Estimates, from a fitted model

For each compound: ML-estimated ε_0; ML-estimated thermal conductivity [W/m·K]; ML-estimated formation enthalpy per atom [eV/atom]; ML-estimated highest optical mode frequency [cm^-1]
In5P2F21 8.5, 1.57, -2.64, 847
Sr3Nb4ZnFe4O18 25.2, 1.67, -2.60, 829
MgP2O6 5.6, 5.5, -2.73, 1255
Ba2HoNbCe0.0169Yb0.0011O6.04 39.8, 2.97, -3.44, 805
NaLiMoO4 6.1, 2.43, -2.23, 907
Ba0.91Ca0.09ZrO3 53, 4.79, -3.69, 668
K4CuF6 5.6, 1.63, -2.70, 453
Y0.8Ho0.2TaTiO6 26.1, 2.14, -3.45, 861